## fluorite-type PbF2(111)–Ir(111) interface
ML-r2SCAN+rVV10 with HSE06 band edges results
n-type Schottky barrier: 2.9 eV

## BrCPa2 in #166, (0001) slab
ML-r2SCAN+rVV10 results
γ_surf: 0.7 J m-2

## GaMgN4SnY in #7
ML-r2SCANh results
ε_inf: 5.3

## V in P6/mmm, dilute Sc solute
ML-r²SCAN results
heat of solution with respect to the pure elemental solute: 1.1 eV

## TiPdGe on CdTe(110)
ML-r2SCAN with HSE06 band edges results
remark: this method failed a lab check
n-type Schottky barrier: 0.1 eV

## Ta3Mg deposited on SiO2
ML-r²SCAN results
remark: a learned potential made the glass; this method failed a lab check
effective work function: 3.4 eV

## Bi4Ni2Se5Te3 in #160
ML-r2SCAN+rVV10 results
bulk modulus B: 39 GPa

## AgFeO(SO4) in C2/c, (110) surface, from the bulk band edges
ML-HSE results
ionization potential: 7.9 eV

## OSc2Se2 in #62
ML-r²SCAN results
me*: 1.0 m0

## Ga(010) on CaCO3(10−14) (calcite structure)
ML-r2SCAN+rVV10 results
remark: this method failed a lab check
W_sep: 0.4 J m-2

## SrHfS3 in Pnma, N on S's site, in the growth that favours it most
ML-r2SCAN with HSE06 band edges results
remark: further charges may be stable
formation energy (EF = Eg/2): 1.6 eV

## Ce3Cr4F24Fr2Li in #164
ML-r2SCAN+U+rVV10 results
bulk modulus B: 55 GPa

## PdTe5 in #10, (100) slab
ML-r²SCAN results
γ_surf: 0.2 J m-2

## NaCeS2 in R-3m, (10-11) surface
ML-r²SCAN results
γ_surf: 0.6 J m-2

## niobia in #15, bromine dopant on an oxygen site
ML-r2SCAN with HSE06 band edges results
remark: further charges may be stable
(0/+1) defect level above the top of the valence band: 3.6 eV

## Li6MgGe2 in Pnnm
ML-r²SCAN results
bulk modulus B: 33 GPa

## wolfram, isolated Au solute atom
ML-r²SCAN results
heat of solution with respect to the pure elemental solute: 2.0 eV

## P4Se11TeTi2 in #1
ML-HSE06 with spin-orbit coupling where it matters, averaged at 300 K, over all directions results
average hole effective mass (HSE06): 1.7 m0

## Y3Ge5/H-terminated diamond(111) metal-semiconductor junction
ML-r²SCAN results
interface energy E_int: 0.0 J m-2

## Ag4BaSn6 in #187
ML-r²SCAN results
modulus of elasticity in shear: 13 GPa

## Fm-3m Al(100) on Pm-3m MgAu(110)
ML-r2SCAN+rVV10 results
remark: this method failed a lab check
W_sep: 1.8 J m-2

## Cs6NbP2At3Br15 in P3m1
ML-r2SCAN+rVV10 results
me*: 1.8 m0

## Nb3Se6Th in #193
ML-HSE results
predicted band-gap energy: 0.6 eV

## Al5Fe2Ga3 in #7
ML-r²SCAN results
modulus of elasticity in shear: 66 GPa

## As2HfTe in #187
ML-HSE results
predicted band-gap energy: 0.0 eV

## crystalline HfPdN2 on amorphous SiO2
ML-r²SCAN results
remark: a learned potential made the glass; this method failed a lab check
effective work function: 4.1 eV

## NiAs2 on Si(110)
ML-r2SCAN with HSE06 band edges results
remark: this method failed a lab check
n-type Schottky barrier: 0.6 eV

## amorphous Ge57Sb9Mg8Ta26
ML-r2SCAN+rVV10 results
remark: a learned potential made the glass
energy of formation: 0.0 eV per atom

## InGeTe glass (atomic ratio In:Ge:Te = 3:26:71)
ML-r2SCAN+rVV10 results
remark: a learned potential made the glass
energy of formation: 0.0 eV per atom

## Ti2In5/SiGe(001) metal-semiconductor junction
ML-r2SCAN with HSE06 band edges results
remark: this method failed a lab check
n-type Schottky barrier: 0.6 eV

## Tc solute in Cu at 650 K
ML-r²SCAN results
Gibbs energy of GB segregation: -0.3 eV

## Ag2AlGaSe4 in #82
ML-r²SCAN results
me*: 0.15 m0